Surrogate-model predictions for possibly hypothetical materials (not first-principles results).

Calculations on KNaCoO3 (potassium sodium cobalt oxide) (C2/c) with ML-r2SCAN+U yield a longitudinal sound speed of 5.03 km/s.
With ML-r2SCAN+rVV10, we obtain for Ba2CdTe3 (barium cadmium telluride) (Cmce) a longitudinal sound speed of 3.04 km/s.
Calculations on CdIn5O8 (cadmium indium oxide) (F-43m) with ML-r²SCAN yield a longitudinal sound speed of 5.40 km/s.
With ML-r²SCAN, we obtain for Ba2Sr3In6 (P-6m2) a longitudinal sound speed of 3.02 km/s.